Values estimated by a neural network for possibly hypothetical materials.

monoclinic CrMg4SbBr12 in No. 12 by ML-r²SCAN+U+rVV10 => distance to the next valence band of its spin 0.437 eV
tetragonal ZrCrGeO6 in No. 102 by ML-r²SCAN+U => vibrational free energy (298 K) 52 meV/atom